Surrogate-model predictions

Calculations on Pm-3m YMg(100) on Pnma MoO3(100) with estimated r2SCAN+rVV10 (remark: this method failed a lab check: work of separation) yield a work of separation of 6 J/m².
Calculations on the Ag(111)–Mo-ended Mo3Si(110) (A15 structure) interface with estimated r2SCAN+rVV10 (remark: this method has passed no lab check, and failed one on pairs that react) yield a work of separation of 2.7 J/m².
With estimated r2SCAN+rVV10, we obtain for TaC(100) (Fm-3m)/Ba2Bi2O5(011) (P21/c) (remark: this method failed a lab check: work of separation) a work of separation of 1.2 J/m².
With estimated r2SCAN+rVV10, we obtain for Ag2ZnSnS4(001) (I-42m)/HfSe3(001) (P21/m) a work of separation of 0.4 J/m².